The following values are all machine-learning estimates of the named functional's results, rather than calculations or measurements. Some random noise has been added.

The predicted binding energy (positive if they attract) (between neutral defects) for Ba on Si's site next to Pt on Si's site in diamond cubic Si (Fd-3m), using ML-hybrid DFT (HSE06), is about 1.4 eV.
In ML-hybrid DFT (HSE06), the overall cluster binding energy (all species neutral, positive when more stable than the fully separated parts) associated with a dopant-vacancy complex of composition Zn2B2V in Ge is about 2.07 eV.
Density functional theory with ML-hybrid DFT (HSE06) puts the incremental binding energy (separate cluster and interstitial minus the combined complex, all neutral) for interstitial zinc added to a dopant-vacancy complex of composition SiV in diamond-cubic germanium (Fd-3m, No. 227) at about 4.9 eV.
The interstitial trapping energy (energy before capture minus energy after, neutral charge states throughout) for the complex formed when chlorine at an interstitial site joins a dopant-vacancy complex of composition BV in diamond-cubic Ge (#227), according to ML-hybrid DFT (HSE06), is about 3.5 eV.
Note that the ML-hybrid DFT (HSE06) binding energy of the complex (> 0 is attractive) for neutral pair from neutral constituents for a defect pair of a Sn substitutional on Ge and an Ag substitutional on Ge in zinc-blende SiGe (long-range-ordered alloy) is 0.0 eV.
For the vacancy-centred SeV cluster in diamond cubic elemental silicon (#227) after capturing a single nickel interstitial (remark: all defects neutral), ML-hybrid DFT (HSE06) gives the interstitial-to-cluster binding energy as about 3.1 eV.
